All results below come from a machine-learned surrogate that estimates what the named method would give; none is a calculation or measurement. Some random noise has been added.

In this work, the work of separation for an overlayer of Zn(0001) on orthorhombic perovskite-type LaScO3(100) with 8.0 atoms/nm² of F at the buried interface (remark: not checked against measurements) at the ML-estimated r2SCAN level is 1.6 J/m².
The table lists the ML-estimated r2SCAN energy of segregation (dopant at the optimal interface site minus dopant in the semiconductor) for the MoSi2/Ge(110) heterointerface hosting an interstitial Li atom (remark: an idealized interface) as -0.62 eV.
For the association energy (energy released on pairing, with all species neutral) of bulk 2H-MoS2 containing Nb at an interstitial site and Co at an interstitial site as nearest neighbours, ML-estimated HSE06 yields 1.12 eV.
The predicted energy of segregation (dopant at the optimal interface site minus dopant in the semiconductor) for one Be atom in place of a host Si atom placed at the YZn (relaxed from COD 1541248)-on-Si(110) interface (remark: an idealized interface), using ML-estimated r2SCAN, is -2.36 eV.
For reference, the ML-estimated r2SCAN bulk-to-interface transfer energy (dopant energy at the best interface site minus that in the semiconductor) for one Sn atom in place of a host Si atom at an interface site in the amorphous AlO1.29N0.14/Si(001) stack (remark: an idealized interface; a learned potential made the glass) is -0.38 eV.
For the Pd_i defect at the interface between Cr (bcc) and Si(001) (remark: an idealized interface), we find the ML-estimated r2SCAN segregation energy per dopant atom to be about -2.0 eV.
Here the relaxed film-substrate work of separation for an interface holding S at a coverage of 0.25 ML between Cr(110) and bixbyite-type Y2O3(110) (remark: not checked against measurements) is given by ML-estimated r2SCAN as about 0.5 J/m².
For a system consisting of Bi substituting for S and a single P atom replacing Mo on neighbouring sites in monolayer MoS2, the ML-estimated HSE06 neutral binding energy (referenced to the two isolated neutral defects, positive if pairing is favoured) is 1.7 eV.
Our ML-estimated r2SCAN+rVV10 estimate of the work of separation after relaxation for the Sb(0001)/LaGaO3(120) (orthorhombic perovskite structure) stack with Ti at a coverage of 0.70 ML between the layers (remark: this method failed a lab check: a work of adhesion's change between two substrates) is 1.2 J/m².
According to ML-estimated r2SCAN+rVV10, the work of separation (relaxed separated slabs minus the joined interface, per unit area, with the impurity on its preferred side) for the Cu(111)/rock salt-type ZrN(110) junction incorporating B at a dose of 1.7e14 cm^-2 (remark: this method has passed no lab check, and failed one on pairs that react) equals 2.8 J/m².
ML-estimated r2SCAN interfacial segregation energy for Yb on Si(111) with a single Li interstitial at the interface (remark: an idealized interface): about -0.55 eV.
In this work, the pair binding energy (neutral charge states, negative if unbound) for Ge at a site normally held by Y as a nearest neighbour of C substituting for O in bixbyite Y2O3 at the ML-estimated HSE06 level is 4.8 eV.
